Estimated by a model fitted to DFT

formula  space group  case  functional  remark  result
h-BN  P63/mmc  As on B's site next to C on B's site  surrogate DFT-HSE06  shallow levels aren't counted  transition level below conduction band (0/-1) 1 eV
quartz (silica)  #154  N dopant on an O site adjacent to a vacancy on the Si sublattice  surrogate DFT-HSE06  -  binding energy (positive if they attract) (between neutral defects) 3.3 eV
4H-silicon carbide  -  Al dopant on a C site adjacent to a Cd dopant on a Si site  surrogate DFT-HSE06  -  binding energy (positive if they attract) (between neutral defects) 2.41 eV
silicon  -  Co interstitial defect adjacent to a Na interstitial defect  ML-DFT-HSE06  -  binding energy (positive if they attract) (Co_i(0) + Na_i(+1) + e⁻ → Co_i–Na_i(0)) 0.23 eV
sinoite (disilicon dinitride oxide)  -  Li dopant on a Si site adjacent to a vacancy on the N sublattice  ML-DFT-HSE06  shallow levels aren't counted  transition level above valence band (-2/-3) 5.82 eV
gallium antimonide  -  Ru hopping between interstitial positions, charge state +1  surrogate DFT-r2SCAN  -  migration barrier 0.74 eV
tetragonal strontium titanate  #140  As hopping between interstitial positions, tetragonal, charge state +3  ML-predicted DFT-HSE06  -  migration barrier 1.12 eV
monoclinic hafnium oxide  -  Ag dopant on a Hf site adjacent to a Sn dopant on a Hf site  ML-predicted DFT-HSE06  shallow levels aren't counted  transition level above valence band (-3/-5) 5.03 eV
tetragonal tin monoxide  -  H interstitial defect adjacent to a vanadium interstitial defect  surrogate DFT-HSE06  shallow levels aren't counted  transition level above valence band (+4/+2) 0.14 eV
C  Fd-3m  B migration by the interstitial mechanism, diamond-cubic, charge +3  ML-estimated DFT-r2SCAN  -  migration barrier 1.2 eV
anatase titanium dioxide  #141  Ba dopant on a Ti site adjacent to a Li interstitial defect  ML-DFT-HSE06  shallow levels aren't counted  transition level above valence band (+1/-1) 1.51 eV
CaF2  Fm-3m  Al on Ca's site next to Zn on Ca's site  ML-estimated DFT-HSE06  shallow levels aren't counted  transition level above valence band (+1/-1) 7.52 eV
gallium nitride  -  Cu dopant on a Ga site adjacent to a Re dopant on a Ga site  surrogate DFT-HSE06  -  binding energy (positive if they attract) (Cu_Ga(-1) + Re_Ga(+1) → Cu_Ga–Re_Ga(0)) 1.86 eV
aluminum nitride  -  Zr dopant on an Al site adjacent to a Cl interstitial defect  ML-DFT-HSE06  shallow levels aren't counted  transition level above valence band (+2/+1) 2.36 eV
CdTe  F-43m  B migration by the vacancy mechanism, zinc-blende, on Cd's site, paired with a vacancy of Cd, charge -1  ML-DFT-r2SCAN  -  migration barrier 1.99 eV
wurtzite ZnO  P63mc  P on Zn's site next to Sn on Zn's site  ML-estimated DFT-HSE06  -  binding energy (positive if they attract) (P_Zn(+1) + Sn_Zn(+2) → P_Zn–Sn_Zn(+3)) -0.42 eV